Formula  Theory  Remark  Rigid work of separation [J/m2]
Cu$_{3}$Ta/amorphous HfO$_{2}$ interface  ML-DFT (r2SCAN)  a learned potential made the glass  1.54
Zr$_{3}$Ga/amorphous HfSiO$_{4}$ interface  ML-DFT (r2SCAN)  a learned potential made the glass  2.25
largely disordered PtSc on amorphous Al2O3  ML-DFT (r2SCAN)  a learned potential made the glass  3.79
Al3Hf on amorphous Al2O3  ML-DFT (r2SCAN)  a learned potential made the glass  1.58